Estimates, from a fitted model

# ML-estimated band gap E_g [electron volts]; ML-estimated volume per atom [Å³ per atom]; ML-estimated bulk modulus B [GPa]; ML-estimated ΔH_f [eV/at.]; ML-estimated modulus of rigidity [gigapascals]
SrTa₂P₂O₁₁ [R3̄m, #166] 4.00 13.9 70 -2.96 54
Zn₀.₉₇Hg₀.₀₃Se 2.38 23 63 -0.83 27.9
Ba2As2Se3O2 1.89 25 31.5 -1.62 17.4
Rb₂NaVCl₆ 2.60 26 21.6 -2.00 10.8
BiSbPt₂S₇ 1.13 22 37.6 -0.34 22.1
Cd₀.₀₁In₀.₉₉Te₀.₀₂As₀.₉₈ 0.51 28 58 -0.28 27.5
RbAs₅S₈ 2.16 25 17.7 -0.36 11.2
AlGaSb2 1.20 29 57 -0.25 31.8